Estimates for ideal, clean interfaces

a film of cubic FeCo(110) on tetragonal CaHI(001) was studied in ML-r²SCAN+rVV10 (remark: this method failed a lab check: work of separation), where its interface separation energy equals 0.4 J/m2.
Within ML-r²SCAN+rVV10, a film of hexagonal NbAu₂(101̄0) on δ-ZnCl₂(100) (remark: this method failed a lab check: work of separation) is found to have an interface separation energy of 1.7 J/m2.
P4/mmm CoPt(101) on Pmmn Ag3Sn(100) was studied in ML-r²SCAN+rVV10, where its interface separation energy equals 2.5 J/m2.
P6/mmm YSi2(11-20) on Fd-3m MgCu2(110) was studied in ML-r²SCAN+rVV10, where its interface separation energy equals 2.2 J/m2.
a film of hexagonal InN(101̄0) on monoclinic CaGa₄O₇(201̄) was studied in ML-r²SCAN+rVV10, where its interface separation energy equals 1.6 J/m2.
P63/mmc V2GaC(0001) on P-3m1 BaMg2As2(0001) was studied in ML-r²SCAN+rVV10 (remark: this method failed a lab check: work of separation), where its interface separation energy equals 2.2 J/m2.
a film of tetragonal PdS(101) on γ-AgI(110) was studied in ML-r²SCAN+rVV10, where its interface separation energy equals 1 J/m2.
a film of rhombohedral MoB₂(101̄4) on rhombohedral Y₂C(101̄4) was studied in ML-r²SCAN+rVV10, where its interface separation energy equals 2.6 J/m2.